SrCa₃Zr₄H₂₄ (space group C2/c) was studied in ML-r²SCAN (remark: without LO-TO splitting), where its highest Γ-point phonon frequency equals 1553 1/cm.
Within ML-r²SCAN, Ca2FeH6 (space group Fm-3m) (remark: without LO-TO splitting) is found to have a highest Γ-point phonon frequency of 1771 1/cm.
Mg₁₃Ni₁₃Ge₆ (space group I4̄3d) was studied in ML-r²SCAN (remark: without LO-TO splitting), where its highest Γ-point phonon frequency equals 331 1/cm.
Within ML-r2SCAN+rVV10, Ba₂LaAg₅S₆ (space group C2/m) (remark: without LO-TO splitting) is found to have a highest Γ-point phonon frequency of 323 1/cm.